Estimated by a model fitted to DFT

alpha-quartz GeO2 in P3121, In_Ge–H_i center by ML-predicted HSE06 (remark: shallow levels aren't counted) => (+/0) charge transition level below the CBM 4.94 eV
C in Fd-3m, Al_C–Cu_i center by ML-estimated HSE06 => binding energy of the complex (neutral pair from neutral constituents, positive = bound) 4.29 eV
zinc-blende CdTe in F-43m, B_i migration, q = 0 by ML-r2SCAN => migration barrier 0.75 eV
c-BN, O_N–F_i center by estimated HSE06 => binding energy of the complex (neutral pair from neutral constituents, positive = bound) 6.11 eV
m-HfO2, Cd_Hf–Y_Hf center by ML-predicted HSE06 => binding energy of the complex (EF = Ev + Eg/2, positive = bound) -0.32 eV
rutile SnO2 in P42/mnm, Mn on Sn's site next to S on O's site by surrogate HSE06 => binding energy of the complex ((Mn_Sn-S_O)^{5+} formed from Mn_Sn^{+} + S_O^{4+}, positive = bound) 1.55 eV
corundum Al2O3 in R-3c, W_i migration, q = +4 by surrogate HSE06 => migration barrier 4.17 eV
anatase TiO2 in I41/amd, Cr_i migration, q = +1 by ML-r2SCAN => migration barrier 0.99 eV